Machine-learning estimates, not calculations

estimated r2SCAN+rVV10 predicts that tetragonal ZrSiS(001) on cubic YP(100) has a work of separation W_sep of 0.6 J/m2.
estimated r2SCAN+rVV10 predicts that tetragonal Nb4O5(201) on hexagonal C(0001) has a work of separation W_sep of 0.3 J/m2.
estimated r2SCAN+rVV10 gives tetragonal CuBSe2(101) on tetragonal AlInP2(112) [zincblende (110)] a work of separation W_sep of 1.1 J/m2.
estimated r2SCAN+rVV10 predicts that tetragonal MnPt(001) on tetragonal PbTiO3(100) (remark: this method failed a lab check: work of separation) has a work of separation W_sep of 2.3 J/m2.
estimated r2SCAN+rVV10 gives P21/m HfTe3(001) on Fm-3m Rh(110) a work of separation W_sep of 2.3 J/m2.
estimated r2SCAN+rVV10 predicts that K(110) on B-ended ReB2(0001) (rhenium diboride structure) (remark: this method has passed no lab check, and failed one on pairs that react) has a work of separation W_sep of 1.3 J/m2.
estimated r2SCAN+rVV10 gives tetragonal CuAlTe2(001) on trigonal Mg3Sb2(10-11) a work of separation W_sep of 0.3 J/m2.
estimated r2SCAN+rVV10 gives cubic Sc3InN(110) on orthorhombic Li2PdO2(001) (remark: this method failed a lab check: work of separation) a work of separation W_sep of 2.7 J/m2.